Estimates for ideal, clean interfaces

| Formula | Method | Remark | W_sep [J/m^2] |
|---|---|---|---|
| Cu3Sn(001) [Pmmn] on top of AgGaSe2(110) [I-42d] | ML-predicted r2SCAN+rVV10 | this method failed a lab check: work of separation | 0.9 |
| Ta2C(0001) [P-3m1] on top of RbLuSe2(10-14) [R-3m] | ML-predicted r2SCAN+rVV10 | this method failed a lab check: work of separation | 1.2 |
| Pt2Si(101) [I4/mmm] on top of NbTe2(20-1) [C2/m] | ML-predicted r2SCAN+rVV10 | - | 1 |
| Cmcm HfSi2(010) on Fm-3m SrF2(111) | ML-predicted r2SCAN+rVV10 | this method failed a lab check: work of separation | 0.8 |